In6OSb4 (space group P-6m2); ML-r²SCAN+rVV10; Fermi-level DOS including spin-orbit effects: 0.29 per eV per atom
Fe2Ni5Pd4 (space group C2/m); ML-r2SCAN meta-GGA; Fermi-level DOS including spin-orbit effects: 0.8 per eV per atom
CuLa2Pt (space group P21/m); ML-r2SCAN meta-GGA; Fermi-level DOS including spin-orbit effects: 0.9 per eV per atom
CuMg2Pd4Sb (space group R-3m); ML-r2SCAN meta-GGA; Fermi-level DOS including spin-orbit effects: 0.35 per eV per atom
AlCo8Nb3 (space group R3); ML-r2SCAN meta-GGA; Fermi-level DOS including spin-orbit effects: 1.0 per eV per atom
Sc2MgGa (space group Fm-3m); ML-r2SCAN meta-GGA; Fermi-level DOS including spin-orbit effects: 0.60 per eV per atom
Zr6Ni7Sn6 (space group P2/c); ML-r2SCAN meta-GGA; Fermi-level DOS including spin-orbit effects: 0.47 per eV per atom
CaGaNb6 (space group Cmcm); ML-r2SCAN meta-GGA; Fermi-level DOS including spin-orbit effects: 0.9 per eV per atom